Machine-learning estimates, not calculations

Compound & Space group & Case & Functional & Result \\
\hline
cubic diamond (C) & - & first-neighbour pair formed by N substituting for C and substitutional Si on the C site & ML-estimated HSE06 & binding energy (positive if they attract) (N_C(-1) + Si_C(0) → N_C–Si_C(-1)) 1.3 eV \\
cubic BN & - & Ni_i interstitial beside Cd substituting for B & estimated HSE06 & charge-conserving binding energy for Cd_B(0) + Ni_i(+1) → Cd_B–Ni_i(+1) 2.02 eV \\
diamond cubic Si & - & F_i-Na_i complex & surrogate HSE06 & binding energy associated with F_i(-1) + Na_i(+1) → F_i–Na_i(0) 0.82 eV \\
monoclinic HfO2 & P21/c & one Li atom in place of a host Hf atom paired with Ti at a site normally held by Hf at nearest-neighbour distance & ML-estimated HSE06 & binding energy (positive if they attract) (Fermi level at the host's own trapped hole's level) 0.09 eV \\
4H-SiC & - & substitutional B on the Si site directly beside Ga on the C sublattice & ML-HSE06 & binding energy (attraction positive) for B_Si(0) + Ga_C(+1) → B_Si–Ga_C(+1) 2.49 eV \\
sinoite (Si2N2O) & - & one C atom in an interstitial position as a nearest neighbour of the Ca_Si substitutional defect & ML-predicted HSE06 & binding energy, neutral complex from neutral partners 3.68 eV \\
monoclinic ZrO2 & - & Ga on Zr's site next to O on Zr's site & ML-predicted HSE06 & binding energy (positive if they attract) (Ga_Zr(-1) + O_Zr(-4) → Ga_Zr–O_Zr(-5)) -0.04 eV \\
α-Al2O3 & - & C on O's site next to Sr on Al's site & ML-estimated HSE06 & association energy for C_O(+4) + Sr_Al(-1) → C_O–Sr_Al(+3) 3.81 eV \\
hexagonal GaN & - & Mo on Ga's site next to interstitial Be & ML-estimated HSE06 & charge-conserving binding energy for Mo_Ga(+3) + Be_i(+2) → Mo_Ga–Be_i(+5) -2.41 eV \\
CuAu-I ordered InGaAs2 & - & Se on As's site next to Te on As's site, an ordered alloy & ML-HSE06 & pair binding energy (Se_As(+1) + Te_As(+1) → Se_As–Te_As(+2)) -0.29 eV \\
β-Ga2O3 & - & B_Ga-Li_i pair & ML-predicted HSE06 & pair binding energy at total charge +2 0.16 eV \\
rutile GeO2 & - & Cu interstitial beside Fe at a Ge site & ML-HSE06 & reaction energy gain for Fe_Ge(0) + Cu_i(+2) → Fe_Ge–Cu_i(+2) 0.69 eV \\